Estimates, from a fitted model

# ML-estimated Young modulus [GPa]; ML-estimated shear modulus [GPa]; ML-estimated bulk modulus [GPa]; ML-estimated temperature of fusion [kelvins]
Zr5Si24 is 197 80 116 1437
Ir5Hf3 is 286 110 259 2771
Ti5.024Si2.3912Ge0.0488Al0.536 is 226 90 135 2157
La1.1Ho1.9NbO7 is 184 73 130 2292
Sc6SF2 is 124 48 89 1824
SbP2 is 68 28 38.8 950
Sn2NiCdCa2 [Pnma, no. 62] is 77 30 57 1194
Mn3Ni2O8 is 205 79 173 1674
Ti0.9C0.1 is 159 63 119 1789
Ti0.54Nb0.033Ta0.187V0.24C is 479 200 266 2970
Tl0.99F0.01 [P63/mmc, no. 194] is 14.9 5.3 31.6 544
Ti0.32Nb0.68C is 502 210 281 3397
La2S0.3O2.7 is 135 51 111 2336
WPt4Dy4O17 is 177 67 190 1897
Ti0.82V0.18O is 245 100 192 2252
Fe3AlN [Pm-3m, no. 221] is 329 130 216 1559
Nb2AlTa is 139 51 187 2092
Co3Al2Ge3 is 194 75 148 1344
Fe2.13Ge1.87N0.86 is 183 70 144 1159
Ge2Os is 242 100 193 1553
InAu5 is 67 23 132 1024
Ni4B6H13C3 is 80 31 57 731
Gd2Hf2S7 is 102 42 83 1807
Al12Ho is 112 43 78 1073